Learned estimates of DFT results for real and hypothetical materials.

[ML-r²SCAN+rVV10] glassy B–C–N–H (47 at.% B, 6 at.% C, 41 at.% N and 6 at.% H, ρ = 2.497 g/cm³) (remark: a learned potential made the glass): Young's modulus = 273 GPa
[ML-r²SCAN with HSE06 band edges] zirconium tin telluride (ZrSnTe3) (space group Pnma), iodine on the tellurium site (I_Te), under the most favorable growth conditions for the defect (remark: further charges may be stable): formation energy with Fermi level in mid gap = 0.45 eV
[ML-DFT (r2SCAN)] glassy Al0.5Si0.19B0.17Sr0.14O1.525 (remark: a learned potential made the glass): static dielectric constant = 7.03
[ML-hybrid DFT (HSE06)] sodium silver sulfide (NaAgS2) (space group P21/c): estimated band gap = 1.78 eV
[ML-HSE06+SOC] In0.125Al0.5Ga0.375As/AlAs0.5625P0.4375 on AlAs(110) (remark: this method failed a lab check): hole barrier from the first layer into the second = 0.49 eV
[ML-r²SCAN with HSE06 band edges] lithium niobium oxide (Li5NbO5) (space group C2/m), magnesium on the lithium site (Mg_Li), under the most favorable growth conditions for the defect (remark: further charges may be stable): formation energy with Fermi level in mid gap = -1.02 eV
[ML-hybrid DFT (HSE06)] aluminum rhodium selenide (AlRhSe3) (space group R3m): estimated band gap = 1.56 eV
[ML-DFT (r2SCAN)] (102)-oriented Hf2CeSi2C surface (space group P4/mmm): adsorption energy of OH by r2SCAN = -2.18 eV